Machine-learning estimates, not calculations

alpha-Al2O3 [R-3c], single C atom replacing O adjacent to O at an interstitial site | ML-predicted HSE06 (remark: shallow levels aren't counted) | transition level above valence band (+4/+3) 1.75 eV
HfO2 [Pca21], Cu on Hf's site next to interstitial Cu | ML-estimated HSE06 | binding energy (positive if they attract) (between neutral defects) 6.63 eV
HfZrO4 [Pc], K interstitial directly beside substitutional Li on the Zr site, an ordered alloy | ML-HSE06 | binding energy, neutral complex from neutral partners 5.5 eV
SiC, H_Si bound to a nearest-neighbour Si vacancy carrying total charge +1, 3C | ML-estimated r2SCAN | migration enthalpy 4.52 eV
GaN, interstitial Sr carrying total charge +2, wurtzite | ML-predicted r2SCAN | diffusion barrier 1.14 eV
SiO2 [P3221], interstitial bismuth diffusion, α-quartz, charge +3 | ML-estimated r2SCAN | migration enthalpy 0.65 eV
monoclinic ZrO2 [P21/c], nearest-neighbor pair of a Se_O substitution and Ge on the Zr site | ML-predicted HSE06 (remark: shallow levels aren't counted) | transition level above valence band (+6/+4) 0.23 eV